Predictions of a model fitted to DFT for possibly hypothetical materials (not calculations).

Calculations on MoSi2 (101) on AgInS2 (103), lattice match 3 with ML-r²SCAN+rVV10 (remark: this method failed a lab check) yield a W_sep of 1.6 J/m^2.
With ML-r²SCAN+rVV10, we obtain for Fd-3m LaNi2(100) on Pm-3m ScAl3(100) (remark: this method failed a lab check) a W_sep of 3.0 J/m^2.
With ML-r²SCAN+rVV10, we obtain for Fm-3m Ag(111) on P-31c Ti3O(0001) (remark: this method failed a lab check) a W_sep of 3.2 J/m^2.
With ML-r²SCAN+rVV10, we obtain for Yb (111) on Ta3N5 (110) (remark: this method failed a lab check) a W_sep of 2.5 J/m^2.
Calculations on BaF2 (111) on HfMo2 (111), lattice match 3 with ML-r²SCAN+rVV10 (remark: this method failed a lab check) yield a W_sep of 1.3 J/m^2.
Calculations on MoSi2 (001) on ScAlO3 (100) with ML-r²SCAN+rVV10 (remark: this method failed a lab check) yield a W_sep of 1.6 J/m^2.
With ML-r²SCAN+rVV10, we obtain for CoSn (0001) on hexagonal CuAlO2 (11-20) (remark: this method failed a lab check) a W_sep of 1.6 J/m^2.
With ML-r²SCAN+rVV10, we obtain for R-3c Cr2O3(0001) on P63mc CdSe(10-10) (remark: this method failed a lab check) a W_sep of 0.7 J/m^2.